Surrogate-model predictions

We ran ML-predicted r2SCAN+rVV10 on perovskite LaLuO₃ (001) with a rhombohedral PdCoO₂ (011̄2) overlayer (remark: this method failed a lab check: work of separation) and found that its work of separation is 1.89 J/m².